YNbI (P-3m1) / ML-r2SCAN meta-GGA / estimated E_gap: 0.00 eV
As5O6 (C2/m) / ML-r2SCAN+U+rVV10 / estimated E_gap: 0.20 eV
Ag2MgTe2 (R3) / ML-r2SCAN meta-GGA / estimated E_gap: 0.99 eV
Cu3Ag3Pt2Au (P-4) / ML-r2SCAN meta-GGA / estimated E_gap: 0.00 eV
Co5SiTe9 (P-3m1) / ML-r2SCAN+rVV10 / estimated E_gap: 0.00 eV
Rb5V3O10 (Cc) / ML-r2SCAN meta-GGA / estimated E_gap: 3.61 eV
Ag15KGa8In8O32 (C2) / ML-r2SCANh / estimated E_gap: 1.60 eV
HoNbSi (F-43m) / ML-r2SCAN meta-GGA (remark: 4f levels left out) / estimated E_gap: 0.00 eV
Ca3TeO6 (R-3) / ML-r2SCAN meta-GGA / estimated E_gap: 4.01 eV
RbNa2BiCl6 (R3) / ML-r2SCAN+rVV10 / estimated E_gap: 4.55 eV
CuScAsO5 (P42/m) / ML-r2SCAN+rVV10 / estimated E_gap: 1.33 eV
Zn2Cr5SbO12 (P-3m1) / ML-r2SCAN+U / estimated E_gap: 2.50 eV
Co4TeAsSO6 (P4/n) / ML-r2SCAN+rVV10 / estimated E_gap: 0.05 eV
V3ZnSn4Ge3Pt (P4mm) / ML-r2SCAN meta-GGA / estimated E_gap: 0.00 eV
Be2Sn7Te10 (R3m) / ML-r2SCAN meta-GGA / estimated E_gap: 0.00 eV
ordered Hf0.5Zr0.5Ge (P4/mmm) / ML-r2SCAN meta-GGA / estimated E_gap: 0.00 eV
MgSeO4 (Cmcm) / ML-r2SCAN+U+rVV10 / estimated E_gap: 4.02 eV
ordered BeSe0.5S0.5 (P4/mmm) / ML-r2SCAN meta-GGA / estimated E_gap: 2.59 eV
Y6Ti5V2CuN9 (R3) / ML-r2SCAN meta-GGA / estimated E_gap: 0.00 eV
Ag4PbMg2GeS8 (P-4) / ML-r2SCAN+rVV10 / estimated E_gap: 0.55 eV
Mg4V3OF11 (P1) / ML-r2SCAN+U / estimated E_gap: 1.79 eV
Fe3Co2Ge (P-62m) / ML-r2SCAN meta-GGA / estimated E_gap: 0.00 eV
RbCr2OsO6 (P6_322) / ML-r2SCAN+U / estimated E_gap: 1.53 eV
GaSnO2 (P6_3/mmc) / ML-r2SCAN+rVV10 / estimated E_gap: 0.00 eV
DyZn6Sb3Te9Se3 (Pmma) / ML-r2SCAN+rVV10 (remark: 4f levels left out) / estimated E_gap: 0.88 eV
SrPbZnWO6 (I-4) / ML-r2SCAN meta-GGA / estimated E_gap: 3.16 eV
RuGa2Al (P42/mnm) / ML-r2SCAN meta-GGA / estimated E_gap: 0.50 eV
LaNi5 (I4_132) / ML-r2SCAN+rVV10 / estimated E_gap: 0.00 eV
C15H10SrO7 (C2/c) / ML-r2SCAN+rVV10 / estimated E_gap: 3.29 eV
TbTiVN4 (Pnma) / ML-r2SCAN meta-GGA (remark: 4f levels left out) / estimated E_gap: 1.26 eV
C22H16FeN14S2 (P-1) / ML-r2SCAN+rVV10 / estimated E_gap: 1.52 eV
Sc2Pd5Cu5 (C2/m) / ML-r2SCAN meta-GGA / estimated E_gap: 0.00 eV